1. rhombohedral AcSc(BO3)2 (#148), vacancy on the O sublattice (VO), at the chemical potential limit most favorable to the defect: ML-r²SCAN with HSE06 band edges (remark: further charges may be stable) midgap formation energy 1.35 eV
2. monoclinic CdZnTe2 (#8), substitutional Ho impurity at the Te site (HoTe), at the chemical potential limit most favorable to the defect: ML-r²SCAN+rVV10 with HSE06 band edges (remark: further charges may be stable) midgap formation energy 3.02 eV
3. orthorhombic SnGeO3 (#61), O self-interstitial (O_i), at the chemical potential limit most favorable to the defect: ML-r²SCAN with HSE06 band edges (remark: further charges may be stable) midgap formation energy 1.62 eV
4. orthorhombic ZnBeS2 (#26), substitutional P impurity at the S site (PS): an ML model of the study of a defect (r²SCAN, against HSE06's band edges, with one trapped carrier's self-interaction removed) (remark: further charges may be stable) ΔEf of the defect at midgap under optimal growth conditions for its formation 0.47 eV
5. monoclinic BS2 (#14), substitutional O impurity at the S site (OS), at the chemical potential limit most favorable to the defect: ML-r²SCAN+rVV10 with HSE06 band edges (remark: further charges may be stable) midgap formation energy 0.63 eV
6. Al16Si8TeSe7 (I-4), Se on Te's site, in the growth that favours it most: ML-r²SCAN with HSE06 band edges (remark: further charges may be stable) midgap formation energy -0.03 eV
7. rhombohedral Zn4SeS3 (#160), substitutional Ni impurity at the Zn site (NiZn), at the chemical potential limit most favorable to the defect: ML-r²SCAN with HSE06 band edges (remark: further charges may be stable) midgap formation energy 0.34 eV
8. trigonal Ge3SiO8 (#154), interstitial H (H_i), at the chemical potential limit most favorable to the defect: ML-r²SCAN with HSE06 band edges (remark: further charges may be stable) midgap formation energy 0.37 eV
9. tetragonal Mg4BeSe5 (#82), vacancy on the Se sublattice (VSe), at the chemical potential limit most favorable to the defect: ML-r²SCAN+rVV10 with HSE06 band edges (remark: further charges may be stable) midgap formation energy 2.10 eV
10. Ba3AlF9 (Pnma), Y on Ba's site, in the growth that favours it most: ML-r²SCAN with HSE06 band edges (remark: further charges may be stable) midgap formation energy -1.39 eV
11. c-BN, substitutional C impurity at the N site (CN): an ML model of the study of a defect (r²SCAN+rVV10, against HSE06's band edges, with one trapped carrier's self-interaction removed) (remark: further charges may be stable) ΔEf of the defect at midgap under optimal growth conditions for its formation 0.68 eV
12. trigonal Fr3LaNb2O8 (#164), Nb on the La site (NbLa), at the chemical potential limit most favorable to the defect: ML-r²SCAN with HSE06 band edges (remark: further charges may be stable) midgap formation energy 0.21 eV